However they are worded, all statements below give machine-learned estimates of the named method's results, not calculations or measurements. Some random noise has been added.

Property: pair binding energy (positive = bound) for neutral defects; system: the Si_N–Mn_B pair in hexagonal BN; ML-hybrid DFT (HSE06) value: about 3.42 eV.
With ML-hybrid DFT (HSE06), the binding energy (positive if they attract) (between neutral defects) for Sb_N–Nᵢ in beta-silicon nitride is about 0.96 eV.
For a system consisting of a nearest-neighbor Co_{Zn}–Re_{Zn} pair in wurtzite zinc oxide (P63mc), the ML-hybrid DFT (HSE06) binding energy (positive if they attract) (between neutral defects) is 2.0 eV.
For a system consisting of the Co(Si)-Zr(i) complex in zircon-type HfSiO4, the ML-hybrid DFT (HSE06) binding energy of the complex (neutral defects, > 0 is attractive) is 8.7 eV.
We consider a complex of the tungsten vacancy and titanium at an interstitial site (V_{W}–Tiᵢ) in 2H-WSe₂ (P6₃/mmc, hexagonal), for which the ML-hybrid DFT (HSE06) pair binding energy (energy cost of separating the pair) for neutral pair from neutral constituents is 5.57 eV.
The ML-hybrid DFT (HSE06) number for the binding energy (positive if they attract) (between neutral defects) of the (Cᵢ + Ptᵢ) complex in C-type yttria is about 4.7 eV.
Note that the ML-hybrid DFT (HSE06) association energy (energy released on pairing) for neutral defects for scandium in an interstitial position neighboring a tungsten substitutional on lanthanum in A-lanthanum sesquioxide is 1.8 eV.
Question: For the C(i)–Sr(Ga) pair in GaN, what is the pairing energy (positive if bound) for neutral defects in ML-hybrid DFT (HSE06)? Answer: 1.6 eV.
As for Ba on Ga's site next to interstitial H in wurtzite GaN (P63mc), the binding energy for neutral pair from neutral constituents (> 0 is attractive) with ML-hybrid DFT (HSE06) comes out at about 3.5 eV.
The short answer is that the ML-hybrid DFT (HSE06) complex binding energy (energy released on pairing) for neutral defects for the As-H pair (As_Ga–H_P) in 3C-gallium phosphide is 2.8 eV.
As for Fe_i–Al_In in zinc-blende InP, the complex binding energy for neutral pair from neutral constituents (positive means attraction) with ML-hybrid DFT (HSE06) comes out at 0.50 eV.
The value we adopt for the ML-hybrid DFT (HSE06) binding energy for neutral pair from neutral constituents (> 0 is attractive) of an O–Ta defect pair (O_i–Ta_i) in B3 AlAs is 2.3 eV.
The value we adopt for the ML-hybrid DFT (HSE06) pair binding energy (energy of the isolated neutral defects minus that of the neutral pair) of the 1NN complex of one Cu atom in place of a host W atom with an added C atom on top of the layer in single-layer WSe2 is 1.9 eV.
According to ML-hybrid DFT (HSE06), the Eb for neutral defects (isolated defects minus complex) for the complex formed by an interstitial Cl atom and H incorporated on the O sublattice (Clᵢ–H(O)) in θ-aluminum oxide equals about 3.7 eV.
